{"compound": "Na12Sc3Nb4O16", "space_group": "I-43m", "method": "ML-DFT (r2SCAN)", "net magnetic moment [μB/atom]": 0.001}
{"compound": "Ti3In2Ga3Fe2Co14", "space_group": "P2/m", "method": "ML-DFT (r2SCAN)", "net magnetic moment [μB/atom]": 0.897}
{"compound": "tetragonal ZrZn₂As", "space_group": "P4/mmm, no. 123", "method": "ML-DFT (r2SCAN)", "net magnetic moment [μB/atom]": 0.000}
{"compound": "orthorhombic La₃In₅", "space_group": "Cmcm, no. 63", "method": "ML-r²SCAN+rVV10", "net magnetic moment [μB/atom]": 0.002}
{"compound": "cubic CaGaF₆", "space_group": "Fm3̄m, no. 225", "method": "ML-DFT (r2SCAN)", "net magnetic moment [μB/atom]": 0.125}
{"compound": "orthorhombic CH₇ClCuY₂O₆", "space_group": "Pnma, no. 62", "method": "ML-r²SCAN+rVV10", "net magnetic moment [μB/atom]": 0.001}
{"compound": "RuTa3Se8", "space_group": "R3m", "method": "ML-r²SCAN+rVV10", "net magnetic moment [μB/atom]": 0.002}
{"compound": "hexagonal LiHgAs", "space_group": "P6̄2m, no. 189", "method": "ML-DFT (r2SCAN)", "net magnetic moment [μB/atom]": 0.000}